Machine-learning estimates, not calculations

{"formula": "orthorhombic HfO2", "sg": "Pca21", "case": "N–Mn complex (N_O–Mn_i)", "xc": "ML-HSE06", "remark": "shallow levels aren't counted", "(+/2+) charge transition level above the VBM [eV]": 2.7}
{"formula": "diamond cubic Si", "sg": "Fd-3m", "case": "interstitial Co next to interstitial Co", "xc": "surrogate HSE06", "remark": "shallow levels aren't counted", "(0/+) charge transition level above the VBM [eV]": 0.77}
{"formula": "beta-Ga2O3", "case": "La–Li complex (La_Ga–Li_Ga)", "xc": "ML-estimated HSE06", "remark": "shallow levels aren't counted", "(2-/-) charge transition level above the VBM [eV]": 1.92}